Values estimated by a neural network for possibly hypothetical materials (not simulated directly).

Within ML-r²SCAN, TlRuWO6 (P312) is found to have a cohesive energy with SOC of 5.15 eV per atom.
ordered Mg0.375Hg2.625BeS4 (No. 1) was studied in ML-r2SCAN+rVV10, where its cohesive energy with SOC equals 2.89 eV per atom.
Within ML-r2SCAN+rVV10, C11H10Cu2I2N2S (No. 2) is found to have a cohesive energy with SOC of 4.72 eV per atom.
Within ML-r²SCAN, ThCo4Ir (No. 66) is found to have a cohesive energy with SOC of 5.28 eV per atom.